Output of a DFT surrogate for real and hypothetical materials (not calculations).

ML-r2SCAN gives orthorhombic Sn2(PO4)Cl (stannous chlorophosphate) (space group Ama2) a bulk modulus of 33.6 GPa. ML-r2SCAN+rVV10 with HSE06 band edges gives TiAl(101) in contact with rutile-type GeO2(110) an electron barrier of 0.48 eV.